Neural-network predictions for known or invented materials (not simulated directly).

- tetragonal Ag2 Be1 Si1 Te4 in I-42m, neutral Ag vacancy, under silver-rich conditions: ML-r2SCAN+rVV10 E_form 0.00 eV
- tetragonal tantalum niobium vanadium oxide Ta7NbV8O40 in P4/n: ML-r2SCAN+U+rVV10 predicted band-gap energy 2.26 eV
- orthorhombic ruthenium rhodium antimonide RuRhSb3 in Cmmm, (0 4 1) slab: ML-r2SCAN+rVV10 γ_surf 1.06 J/m^2
- glassy 82.5TiO2–9.6Ta2O5–3.4Sc2O3–4.5ZrO2 (mol%): ML-r2SCAN+rVV10 (remark: a learned potential made the glass) density ρ 4.87 g cm⁻³